Learned estimates of DFT results for known or invented materials (not simulated directly):

compound  space group  functional  result
Ba$_6$Ca$_2$Mg$_6$ScZn$_9$  P4mm  ML-DFT-r2SCAN  plasma frequency 3.2 eV
Ta$_4$NbMo$_3$  Pmmm  ML-DFT-r2SCAN  plasma frequency 7.0 eV
FeCo6Mo2  Fd-3m  ML-DFT-r2SCAN  plasma frequency 3.1 eV
Ca5MoN5  P-1  ML-r2SCAN, from the Fermi surface  average Drude plasma frequency 0.7 eV
VRhSi  Pnma  ML-DFT-r2SCAN  plasma frequency 1.1 eV
ZnGa$_3$Al$_{12}$  P4/mmm  ML-DFT-r2SCAN  plasma frequency 9.9 eV
U$_3$Ir$_3$Sb$_4$  I$\bar{4}$3d  ML-DFT-r2SCAN  plasma frequency 1.1 eV
MgPdRh  Pnma  ML-DFT-r2SCAN  plasma frequency 3.7 eV
Ti$_6$NiBi$_5$  Immm  ML-DFT-r2SCAN  plasma frequency 2.1 eV
Mo$_2$HfAu$_6$  Fmmm  ML-DFT-r2SCAN  plasma frequency 4.2 eV
Ba$_3$Hf$_3$Pd$_2$Au$_4$  P6$_3$/mmc  ML-DFT-r2SCAN  plasma frequency 2.6 eV
RbCd7Sn2Pb2W21  P4mm  ML-DFT-r2SCAN  plasma frequency 3.4 eV